Formula, Space group, System, Method, Heat-capacity-weighted anharmonic phonon linewidth as a percentage of frequency
AgZnPO4, P21/c, at 300 K, ML-r2SCAN, 6.14
Dy2O2S, #164, at T = 300 K, ML-r2SCAN, 1.08
SrY2F8, #12, at T = 300 K, ML-r2SCAN, 4.18
SrSc2F8, C2/m, at 300 K, ML-r2SCAN, 4.33
Mg2Sc2O5, P-1, at 300 K, ML-r2SCAN, 2.02
stannite Cu2CdGeS4, -, at T = 300 K, ML-r2SCAN, 2.73
Sc3Ga5O12, #216, at T = 300 K, ML-r2SCAN, 3.39
CoNb2O6, #162, at T = 300 K, ML-r²SCAN+U, 3.25